ML-r2SCAN gives neutral V_Zr in orthorhombic La₃Mg₂Zr₃Ga (Amm2) (Zr-rich) an energy of formation of 1.4 eV.
ML-HSE06 with spin–orbit coupling predicts that ZnCdSe (68.75% Zn)/Al₀.₆₈₇₅Ga₀.₃₁₂₅As₀.₉₃₇₅P₀.₀₆₂₅ (substrate: GaAs(001)) (remark: this method failed a lab check) has a CBO (second layer relative to the first layer) of 0.6 eV.